Estimated by a model fitted to DFT

{"formula": "zinc-blende ZnS", "sg": "F-43m", "case": "N–vacancy defect pair (N_i–V_Zn)", "xc": "estimated hybrid DFT (HSE06)", "binding energy (positive if they attract) (v_Zn(-1) + N_i(0) → v_Zn–N_i(-1)) [eV]": 1.99}
{"formula": "low quartz (SiO2)", "case": "O–As defect pair (O_Si–As_Si)", "xc": "estimated hybrid DFT (HSE06)", "binding energy (positive if they attract) (Fermi level at the conduction band's bottom) [eV]": 0.08}
{"formula": "InGaZnO4", "sg": "P2/m", "case": "Si on Ga's site next to a vacancy of O, an ordered alloy", "xc": "ML-hybrid DFT (HSE06)", "binding energy (positive if they attract) (Si_Ga(+1) + v_O(+2) → Si_Ga–v_O(+3)) [eV]": -0.58}
{"formula": "GaN", "case": "Zr–Cd defect pair (Zr_Ga–Cd_Ga)", "xc": "ML-estimated hybrid DFT (HSE06)", "binding energy (positive if they attract) (between neutral defects) [eV]": 3.29}
{"formula": "zircon-type ZrSiO4", "case": "Y–Al defect pair (Y_Si–Al_Si)", "xc": "estimated hybrid DFT (HSE06)", "binding energy (positive if they attract) (Al_Si(0) + Y_Si(+1) → Al_Si–Y_Si(+1)) [eV]": 0.59}
{"formula": "Si2N2O", "sg": "Cmc21", "case": "Sr–O defect pair (Sr_Si–O_N)", "xc": "ML-estimated hybrid DFT (HSE06)", "binding energy (positive if they attract) (O_N(+1) + Sr_Si(+1) → O_N–Sr_Si(+2)) [eV]": 1.24}
{"formula": "theta-Al2O3", "sg": "C2/m", "case": "S–In defect pair (S_O–In_Al)", "xc": "ML-estimated hybrid DFT (HSE06)", "binding energy (positive if they attract) (In_Al(0) + S_O(+2) → In_Al–S_O(+2)) [eV]": 0.26}
{"formula": "rutile SnO2", "sg": "P42/mnm", "case": "Ga on Sn's site next to S on O's site", "xc": "surrogate hybrid DFT (HSE06)", "binding energy (positive if they attract) (Ga_Sn(-1) + S_O(0) → Ga_Sn–S_O(-1)) [eV]": 0.49}
{"formula": "β-Si3N4", "case": "Hf–Cd defect pair (Hf_Si–Cd_Si)", "xc": "estimated hybrid DFT (HSE06)", "binding energy (positive if they attract) (Fermi level at mid-gap) [eV]": 0.14}
{"formula": "2H-WSe2", "sg": "P63/mmc", "case": "As on Se's site next to O on Se's site", "xc": "surrogate hybrid DFT (HSE06)", "binding energy (positive if they attract) (As_Se(0) + O_Se(0) → As_Se–O_Se(0)) [eV]": 0.01}
{"formula": "HfSiO4", "sg": "I41/amd", "case": "Mn–F defect pair (Mn_Si–F_O)", "xc": "ML-estimated hybrid DFT (HSE06)", "binding energy (positive if they attract) (Fermi level at the conduction band's bottom) [eV]": 0.31}
{"formula": "Si", "case": "N–Au defect pair (N_i–Au_Si)", "xc": "ML-estimated hybrid DFT (HSE06)", "binding energy (positive if they attract) (Au_Si(0) + N_i(0) → Au_Si–N_i(0)) [eV]": 1.46}
{"formula": "baddeleyite-type HfO2", "case": "P–In defect pair (P_O–In_Hf)", "xc": "ML-predicted hybrid DFT (HSE06)", "binding energy (positive if they attract) (In_Hf(-1) + P_O(+7) → In_Hf–P_O(+6)) [eV]": 2.07}
{"formula": "C", "sg": "Fd-3m", "case": "Si–Sc defect pair (Si_C–Sc_C)", "xc": "surrogate hybrid DFT (HSE06)", "binding energy (positive if they attract) (Fermi level at the valence band's top) [eV]": 1.49}
{"formula": "ordered Hf0.5Zr0.5O2", "sg": "Pc", "case": "Cu–La defect pair (Cu_i–La_Zr), compositionally ordered alloy", "xc": "ML-predicted hybrid DFT (HSE06)", "binding energy (positive if they attract) (La_Zr(0) + Cu_i(+2) → La_Zr–Cu_i(+2)) [eV]": 0.49}
{"formula": "CuAu-I ordered In0.5Ga0.5As", "case": "W–Si defect pair (W_Ga–Si_Ga), compositionally ordered alloy", "xc": "ML-hybrid DFT (HSE06)", "binding energy (positive if they attract) (Si_Ga(+1) + W_Ga(+1) → Si_Ga–W_Ga(+2)) [eV]": -0.26}